| Formula | Space group | System | Functional | Result |
|---|---|---|---|---|
| Ag2ZnGeSn2Se2 | C2 | - | ML-DFT-HSE06 | estimated E_gap with SO coupling 0.25 eV |
| Y2Al2SnGe | Amm2 | - | ML-DFT-r2SCAN | reflectance (λ = 633 nm) 55.4 % |
| SrAlPO | P6_3mc | - | ML-DFT-r2SCAN | vibrational Helmholtz free energy at 600 K -81 meV per atom |
| MgTa2O4 | Pnnm | evaluated at temperature T = 300 K | ML-DFT-r2SCAN | lattice component of thermal conductivity (κl) 34.8 W/(m K) |
| Rh2Hf2Ta | Immm | - | ML-DFT-r2SCAN | reflectance (λ = 650 nm) 59.2 % |
| Sc4N3 | Pm-3m | - | ML-DFT-r2SCAN | reflectance (λ = 450 nm) 21.0 % |
| Hf2Ni2GaBi | I-42d | - | ML-DFT-r2SCAN | lower limit of lattice thermal conductivity 0.794 W/(m K) |
| Mg2GaSbN4 | Pc | - | ML-r2SCAN+rVV10 | phonon cutoff frequency 759 cm⁻¹ |
| Y2PdF8 | C2/m | - | ML-r2SCAN+rVV10 | formation energy with SOC -3.56 eV per atom |
| Sr4CoFe3O12 | Im-3m | - | ML-r2SCAN+U | imaginary part of the interband dielectric function at 0.5 eV 14.1 |
| Tc4Nb4CN | P-6m2 | - | ML-DFT-r2SCAN | DOS at the Fermi level 0.488 per eV per atom |
| MgTi6Co6Cu5Sn3 | P-4m2 | - | ML-DFT-r2SCAN | imaginary part of the interband dielectric function at 1.5 eV 23.5 |
| Ga8Al8As8P7N | P1 | - | ML-DFT-r2SCAN | C33 152 GPa |
| Ga3Si2Te6PN2 | R3m | - | ML-r2SCAN+rVV10 | cohesive energy Ec 3.64 eV per atom |
| Mg6Pd7Al16 | Fm-3m | - | ML-DFT-r2SCAN | vibrational Helmholtz free energy at 298 K -1 meV per atom |
| TcCo3 | P6_3/mmc | - | ML-DFT-r2SCAN | net magnetic moment μ 0.001 Bohr magnetons per atom |